SrCoGe (P-6m2, no. 187), (11-22) surface plane by ML-r2SCAN -> workfunction 3.3 eV
AlTaO4 (Pbcn, no. 60), Sn atom occupying an Al lattice site by an ML model of the study of a defect (r²SCAN, against HSE06's band edges) (remark: further charges may be stable) -> E_f(defect) at E_F = (E_V + E_C)/2 for the most favorable chemical potentials -0.1 eV
Sc2TaIr3 (Cmmm, no. 65) by ML-r2SCAN -> Drude plasma energy ħΩ_p 5.3 eV
Zr2Ni/InGaAs2 (001) interface by ML-r²SCAN with HSE06 band edges (remark: this method failed a lab check) -> φ_Bn -0.1 eV
ML MoS2 covered by Hf2Nb2O9 by ML-r²SCAN with hybrid band edges (remark: a learned potential made the glass; this method failed a lab check) -> CBO (Hf2Nb2O9 relative to MoS2) 1.0 eV
Fddd TiSi2(001) on Pnma GdScO3(001) by ML-r²SCAN+rVV10 with HSE06 band edges (remark: this method failed a lab check; 4f levels left out) -> φ_Bn 2.5 eV
NbIrTe4 bilayer by ML-r²SCAN+rVV10 (remark: this method failed a lab check) -> work of adhesion (W_ad) 0.36 J m⁻²
Ga2CrVO6 (R3, no. 146), at T = 300 K by ML-r²SCAN+U -> lattice thermal conductivity without isotope scattering 10 W m⁻¹ K⁻¹
monolayer WSSe (S side down) on Sb(0001) by ML-r²SCAN+rVV10 -> unrelaxed W_sep 0.2 J m⁻²
Sr2NpO2N2 (I4/mmm, no. 139) by ML-r²SCAN+U -> estimated band-gap energy 0.9 eV
ThSe2Br2 bilayer (space group No. 12) by ML-r²SCAN+rVV10 (remark: this method failed a lab check) -> work of adhesion (W_ad) 0.22 J m⁻²
P-3m1 PtTe2(0001) on Immm Na2PtO2(001) by ML-r²SCAN+rVV10 with HSE06 band edges (remark: this method failed a lab check) -> φ_Bn 2.4 eV
ZrO2 with a crystalline Hf3VPd4 overlayer by ML-r2SCAN (remark: a learned potential made the glass) -> rigid work of separation 3.6 J m⁻²
junction between LaScO3 and La0.5Y0.5Al0.25Sc0.75O3, coherently strained to (001)-oriented SrTiO3 by an ML model of a dielectric-dependent hybrid + SOC (remark: this method failed a lab check) -> band offset CBM(La0.5Y0.5Al0.25Sc0.75O3) − CBM(LaScO3) 0.2 eV
amorphous Si22.8Ti10.2Mg6.3O37.7N23.1 by ML-HSE06 (remark: a learned potential made the glass) -> estimated band gap including tail states 3.1 eV
Gd3In5O12 (Ia-3d, no. 230) by ML-r²SCANh -> high-frequency relative permittivity 4.0
BaSi(PO4)N (P3221) by ML-r²SCAN+rVV10 -> average electron effective mass 0.5 m_0
Y2Al2CoSi2Pt3 (R-3m, no. 166) by ML-r2SCAN -> bulk modulus B 140 GPa
Se24H16N2 (P-1, no. 2) by ML-r²SCAN+rVV10 -> average electron effective mass 1.4 m_0
Na2Mn(SO4)2 (P21/c), (011) surface by ML-r2SCAN -> E_surf 0.4 J m⁻²
amorphous Zn88Hf12 oxide by ML-r²SCAN+rVV10 (remark: a learned potential made the glass) -> density 6.2 g/cm3
Sr2AlSi (R3m), (11-26) surface by ML-RPBE -> N adsorption energy (RPBE) -1.1 eV
amorphous Zr23.8Al7.4La3.2Mg1.1O64.5 by ML-r²SCAN+rVV10 (remark: a learned potential made the glass) -> Young's modulus (Y) 133 GPa
Ag2CdGeTe4 (P-421m, no. 113) by ML-HSE06 -> estimated band-gap energy 0.6 eV
La6MgCo2 (C2/m), (001) surface by ML-r2SCAN -> E_surf 0.6 J m⁻²
LiLuCl4 (Pbcn), at 300 K by ML-r²SCAN+rVV10 -> lattice thermal conductivity without isotope scattering 1.1 W m⁻¹ K⁻¹
ZnSb2O6 (100)/cubic C (100) by ML-r²SCAN+rVV10 with HSE06 band edges -> band offset VBM(ZnSb2O6) − VBM(C) -1.8 eV
junction between InxGa1−xP (x = 0.3125) and AlxGa1−xAs (x = 0.4375), coherently strained to (110)-oriented Ge by ML-HSE06 + SOC (remark: this method failed a lab check) -> band offset CBM(Al0.4375Ga0.5625As) − CBM(In0.3125Ga0.6875P) 0.2 eV
Ta (110) coating on Mg-terminated cubic perovskite-structured KMgF3 (001) by ML-r²SCAN+rVV10 with HSE06 band edges -> φ_Bn 3.5 eV
junction between β-(AlxGa1−x)2O3 (x = 0.375) and β-(AlxGa1−x)2O3 (x = 0.625), coherently strained to (001)-oriented β-Al1.5In0.25Ga0.25O3 by an ML model of a dielectric-dependent hybrid + SOC (remark: this method failed a lab check) -> band offset CBM(β-Al1.25Ga0.75O3) − CBM(β-Al0.75Ga1.25O3) 0.5 eV
Rb7Li7Tm2Mg7S17 (Cm, no. 8), neutral Rb vacancy, under rubidium-rich conditions by ML-r2SCAN -> formation energy 3.2 eV
amorphous Fe65B24Al11 by ML-r2SCAN (remark: a learned potential made the glass; the modulus is about 15% above a fully relaxed glass's) -> Young's modulus (Y) 179 GPa